Values estimated by a neural network for possibly hypothetical materials (not simulated directly):

Crystal	Symmetry	Case	Method	Remark	Result
body-centered cubic Rh	-	dilute Mn solute	ML-r2SCAN meta-GGA	-	heat of solution ΔH_sol from the pure element -0.95 eV
ZrGe2 on BP(001)	-	-	ML-r2SCAN meta-GGA	-	interfacial energy per unit area (γ_int) 0.89 J/m2
In₀.₃₇₅Ga₀.₆₂₅As₀.₃₇₅Sb₀.₆₂₅/In₀.₁₈₇₅Al₀.₆₂₅Ga₀.₁₈₇₅As₀.₂₅Sb₀.₇₅ (substrate: Zn₀.₇₅Cd₀.₂₅Te(001))	-	-	ML-HSE06 with spin–orbit coupling	this method failed a lab check	CBO (In₀.₁₈₇₅Al₀.₆₂₅Ga₀.₁₈₇₅As₀.₂₅Sb₀.₇₅ relative to In₀.₃₇₅Ga₀.₆₂₅As₀.₃₇₅Sb₀.₆₂₅) 0.79 eV
MoN/H-terminated diamond(110) Schottky contact	-	-	ML-r²SCAN with HSE06 band edges	this method failed a lab check	Schottky barrier height for electrons 4.91 eV
P2 Sr1	P2₁/c	-	ML-r2SCAN meta-GGA	-	effective mass of holes 0.85 m_0
K3MgNbO5	P-1	(21-1) surface	ML-DFT (PBEsol)	-	γ_surf 0.46 J/m2
1L GeS in contact with NbSe₂	-	-	ML-r²SCAN+rVV10	-	unrelaxed W_sep 0.34 J/m2
a-In₀.₆Zn₀.₄O₁.₃ in contact with 4H-SiC	-	-	ML-r²SCAN with hybrid band edges	a learned potential made the glass; this method failed a lab check	conduction band offset (CBO, In₀.₆Zn₀.₄O₁.₃ relative to 4H-SiC) -1.85 eV
amorphous yttrium germanium lanthanum oxynitride (Y₀.₄₇Ge₀.₃₄La₀.₁₉O₁.₂₃₅N₀.₂₉)	-	-	ML-r2SCAN meta-GGA	a learned potential made the glass	formation energy E_f -2.79 eV/atom
Ag	-	dilute Sc solute	ML-r2SCAN meta-GGA	-	heat of solution ΔH_sol from the pure element -0.50 eV
Fe–Zr–Si–P metallic glass (53 at.% Fe, 14 at.% Zr, 16 at.% Si and 17 at.% P)	-	-	ML-r2SCAN meta-GGA	a learned potential made the glass	ΔEf -0.34 eV/atom
Bi4 S1 Se5	C2/m	-	ML-r²SCAN+rVV10	-	compression modulus 34.7 GPa
Ge1 In3 Na2(112̄2) surface	P3m1	-	an ML model of the study of adsorption in HSE06+D4 (starting from r²SCAN's structures)	-	energy of adsorption of carbon from D4-corrected HSE06 3.99 eV
C2 S1 Sc1 V4	P6̄m2	-	ML-r2SCAN meta-GGA	-	G 124 GPa
Cu1 Fe2 I6	Cc	-	ML-r²SCAN+U+rVV10	-	predicted Eg 1.04 eV
SnO₂(101) (rutile structure)/Ni(111) interface	-	-	ML-r²SCAN+rVV10 with HSE06 band edges	-	Schottky barrier height for electrons 0.05 eV
Ag8 Co4 Ge3 S16 Sn1	P2₁	-	ML-r²SCAN+rVV10	-	G 18.3 GPa
Cr2 Se1	P6₃/mmc	-	ML-r2SCAN meta-GGA	-	resistivity ρ at 300 K 89 μΩ·cm
a-Zn₀.₃₅Al₀.₃Hf₀.₂₂In₀.₁₃Ox	-	-	ML-r2SCAN meta-GGA	a learned potential made the glass	total dielectric constant (electronic + ionic) 13.6
Al2 C2 Sr1	Pnma	neutral carbon vacancy (V_{C}), C-rich conditions	ML-r2SCAN meta-GGA	-	E_form 2.50 eV
Zr-ended CaZrO₃(010) (orthorhombic perovskite structure)/Os(0001) interface	-	-	ML-r²SCAN+rVV10	this method failed a lab check	work of separation 1.77 J/m2
In₀.₂₅Ga₀.₇₅As₀.₇₅Sb₀.₂₅/InGaP (In fraction 0.8125) (substrate: GaSb(110))	-	-	ML-HSE06 with spin–orbit coupling	this method failed a lab check	VBO (In₀.₂₅Ga₀.₇₅As₀.₇₅Sb₀.₂₅ relative to In₀.₈₁₂₅Ga₀.₁₈₇₅P) 0.53 eV
MgIn2SiTeAs5	C2/c	Mg vacancy, in the growth that favours it most	ML-r²SCAN+rVV10 with HSE06 band edges	further charges may be stable	formation energy with the Fermi level at midgap 1.53 eV
AgCu15P16N32	I-4	at 300 K	ML-r2SCAN meta-GGA	-	monoisotopic lattice thermal conductivity 4.7 W/m·K
Fr2PdH6	Fm-3m	-	ML-r2SCAN meta-GGA	-	effective mass of holes 2.43 m_0
Ba3 O6 W1	Fm3̄m	-	ML-DFT (PBEsol)	-	low-frequency dielectric constant 29.3
Se1 Te1 Y1	P2₁/c	-	ML-r2SCAN meta-GGA	-	clamped-ion permittivity ε∞ computed with the r2SCAN functional 15.4
P213 CoSi(110) on Pnma BaBr2(001)	-	-	ML-r²SCAN+rVV10 with HSE06 band edges	this method failed a lab check	Schottky barrier height for electrons 2.38 eV
Ca3 Hg1 Te4	P4̄3m	tellurium vacancy (V_{Te})	ML-r²SCAN with HSE06 band edges	further charges may be stable	(-1/0) CTL above the VBM 2.06 eV
NiInCr4S8	F-43m	(111) surface	ML-r2SCAN meta-GGA	-	ionization energy 4.82 eV
K3 O6 Ra2 Sb1(101̄) surface	C2/m	-	ML-r2SCAN meta-GGA	-	γ_surf 0.42 J/m2
Lu2 O6 W1	P2₁2₁2₁	hydrogen at an interstitial site (Hᵢ)	ML-HSE06 hybrid DFT	further charges may be stable	(0/+1) CTL above the VBM 3.94 eV